Rough figures, taken from calculations and perturbed at random.

With exchange and correlation described by approximate HSE06, the association energy (neutral defects, energy cost of separating the pair) for the complex formed by a substitutional B impurity and a substitutional C impurity in diamond cubic Si (Fd3̄m) is -0.20 eV.
In this work, the energy at the top of the highest solute-atom jump for V_Co-mediated Ta_Co diffusion in fluorite-type CoSi₂ at the approximate r²SCAN level is about 2.0 eV.
This section concerns the Ru (202̄3) GB with C_i (site 2) + S_i (site 3) + S_Ru (tight site), whose segregation energy per point defect in approximate r2SCAN (Ansatz, relaxing) is about -1.18 eV.
Within the approximate HSE06 approximation, the migration barrier in all three dimensions for V_Zn-mediated Na_Zn diffusion in zinc-blende ZnSe (charge state -3) (remark: The guest and the vacancy have formal charges of one sign, so they may repel, and be kept together only by the definition; In r2SCAN a form with the empty site further from the guest, or the host further rearranged, lies up to 0.2 eV below the lowest compact form; The r2SCAN search in 128 sites also met a path whose top is at only about 1.0 eV) takes the value 1.11 eV.
When Br diffusing interstitially in zinc-blende BAs (charge state -1) is treated with approximate HSE06, the migration barrier in all three dimensions is 1.42 eV.
In the approximate HSE06 description of Ca on Ga's site next to Li on Ga's site in wurtzite GaN (P63mc) (remark: the host may rearrange around Ca_Ga–Li_Ga(0)), the metastable (-/0) acceptor level below the conduction band is about 1.45 eV.
System: Pm-3m LaB6(111) on P-3m1 ZrS2(0001) (remark: this method failed a lab check: work of separation); functional: approximate r2SCAN+rVV10; ideal work of separation: 0.4 J/m².
If you need the VBO (InAs₀.₉₃₇₅P₀.₀₆₂₅ relative to InAs₀.₆₂₅P₀.₃₇₅) for the InAs₁₋ₓPₓ (x = 0.0625)/InAs₁₋ₓPₓ (x = 0.375) interface, coherently strained to (001)-oriented InAs, approximate HSE06 + SOC gives 0.26 eV.
Using approximate r²SCAN, we find that the migration barrier in all three dimensions for Co diffusing interstitially in zinc-blende ZnS (charge state +2, unpaired electrons: 3) is about 0.8 eV.
Entry for V_Au-mediated Mg_Au diffusion in fcc Au: approximate r²SCAN dopant–vacancy binding energy (positive for a bound pair) = 0.09 eV.
With the approximate r2SCAN with HSE06 band edges functional, the p-type Schottky barrier height for the NbGa₃/β-Ga₂O₃(100) interface (remark: this method failed its lab check) works out to about 3.62 eV.
Within the approximate HSE06 + SOC approximation, the ΔΦ_Bn for P in a void of the film (site 2, with 1 Ti and 4 Si as neighbours) at a contact of amorphous Ti0.50Si0.50 on Si, sample 1 takes the value -0.02 eV.
In the case of Pm-3m TmAu(110) on Pm-3m CsBr(110) (remark: this method failed a lab check: a barrier's change between two metals on one substrate; 4f levels left out), the p-type Schottky barrier height from approximate r2SCAN+rVV10 with HSE06 band edges is about 4.7 eV.
Using approximate r2SCAN (Ansatz, on VASP's structure), we find that the segregation energy with respect to a bulk site for arsenic incorporated in the film on the silicon site surrounded by 3 yttrium and 3 silicon atoms (site 3) in sample 4 of silicon contacted with amorphous Y₀.₃₃Si₀.₆₇ is -1.1 eV.
According to approximate HSE06 + SOC, the CBO (AlAs₀.₅Sb₀.₅ relative to GaAs₀.₅Sb₀.₅) for the GaAs₁₋ₓSbₓ (x = 0.5)/AlAs₁₋ₓSbₓ (x = 0.5) interface, coherently strained to (001)-oriented GaP₀.₃₁₂₅Sb₀.₆₈₇₅ equals 0.29 eV.
